# Estimates from a network trained on simulations for real and hypothetical materials (not simulated directly)

ML-r2SCAN+rVV10 with HSE06 band edges gives monolayer InSe on a Bi (011̄2) electrode (remark: this method failed a lab check) an electron Schottky barrier of 0.22 eV. ML-r2SCAN+rVV10 with HSE06 band edges predicts that Ca(111) on GeO2(110) (rutile structure) has an electron Schottky barrier of 0.24 eV. ML-r2SCAN gives DyCr₆Ge₆ (dysprosium chromium germanide) (P6/mmm, #191) an orientation-averaged linear expansion coefficient α(300 K) of 12.6 ppm/K. ML-r2SCAN+rVV10 gives amorphous La70Mo30 oxynitride with 79% N (remark: a learned potential made the glass) a formation energy per atom (E_form) of -1.93 eV/atom. ML-r2SCAN+rVV10 predicts that MgSe (100) on a SiO₂ (110) [I4̄2d] substrate (remark: this method failed a lab check) has an ideal work of separation of 1.39 J m⁻². ML-r2SCAN with HSE06's shift predicts that amorphous Sb33Si12Te55 (remark: a learned potential made the glass; this method failed a lab check) has a predicted E_Tauc of 0.81 eV. ML-r2SCAN+rVV10 gives Ba₃Ag₂O₂ (barium silver oxide) (Pnma, #62) a formation energy from the elements of -1.63 eV/atom. ML-r2SCAN+U predicts that AgCoPtO4 (Pnma) (at 300 K) has a lattice thermal conductivity κ_pure of isotopically pure material of 11.9 W/m·K. ML-r2SCAN gives ErAu₂ on a diamond (001) substrate an interface energy E_int of 4.27 J m⁻². ML-r2SCAN+rVV10 with HSE06 band edges predicts that the tetragonal GeO₂ (100)/AlInN₂ (010) [wurtzite (10-10)] interface, lattice match 2 has a hole barrier from GeO₂ into AlInN₂ of -2.15 eV. ML-r2SCAN gives the (001) face of Ti₄ZrC₅ (titanium zirconium carbide) (I4/m, #87) a r²SCAN adsorption energy of NH₃ of -0.81 eV. ML-r2SCAN+rVV10 predicts that bilayer SrCo2S4 (remark: this method failed a lab check) has a W_sep of 0.430 J m⁻².